Surrogate-model predictions

Within surrogate r²SCAN+rVV10, P63/mmc Ru(10-11) on Fm-3m Rb2O(110) (remark: this method failed a lab check: work of separation) is found to have a work of separation per unit area of 1.6 J/m2.
face-centered cubic Ag(111)/orthorhombic CrSBr(001) was studied in surrogate r²SCAN+rVV10 (remark: this method failed a lab check: work of separation), where its work of separation per unit area equals 0.4 J/m2.
an Ir(111)/LiCl(110) stack was studied in surrogate r²SCAN+rVV10 (remark: this method failed a lab check: a work of adhesion's change between two substrates), where its interface separation energy equals 0.6 J/m2.
Within surrogate r²SCAN+rVV10, an Y(0001)/V-terminated V₃Si(001) stack (remark: this method has passed no lab check, and failed one on pairs that react) is found to have an interface separation energy of 3.1 J/m2.